These calculated values have been blurred a little, so none is exact.

The entry for vacancy-mediated Sc diffusion on the Al sublattice in aluminum nitride (3- charge state) records the approximate HSE migration barrier in the (0 0 1) plane as 2.60 eV.
Based on approximate HSE, the migration barrier for 3D diffusion for migration of the Pd interstitial in anatase titania (2+ charge state) is estimated at about 1.5 eV.
Based on approximate HSE, the migration barrier in the (0 0 1) plane for migration of the Cr interstitial in wurtzite beryllia (3+ charge state, unpaired electrons: 3) is estimated at 2.08 eV.
[approximate HSE] The migration barrier for 3D diffusion for Au migration by the interstitial mechanism in ZnO (P63mc, wurtzite, charge +1) is about 1.0 eV.
Note on vacancy-mediated Ag diffusion on the Ti sublattice in hcp titanium: migration barrier in the (0 0 1) plane with approximate r²SCAN is 1.12 eV.
Approximate r²SCAN puts the migration barrier in the (0 0 1) plane for migration of the Ar interstitial in bulk 2H-molybdenum disulphide (neutral charge state) (remark: r2SCAN's barrier changed by -0.35 eV from the smaller supercell to the larger, so it may not be converged in the cell's size) at about 1.4 eV.
In approximate r²SCAN, the migration barrier for 3D diffusion associated with vacancy-mediated Sc diffusion on the Zn sublattice in zinc telluride (1- charge state) is about 1.44 eV.
In the case of P migration by the interstitial mechanism in CaF2 (Fm-3m, fluorite-type, charge -1), the migration barrier in the (1 1 1) plane from approximate r²SCAN is 0.42 eV.
